{"compound": "TbMn2", "space_group": "Cmcm, #63", "method": "ML-DFT (r2SCAN)", "elastic constant (C66) [GPa]": 41}
{"compound": "La2ScCu5Ni3", "space_group": "P-1, #2", "method": "ML-DFT (r2SCAN)", "elastic constant (C66) [GPa]": 34}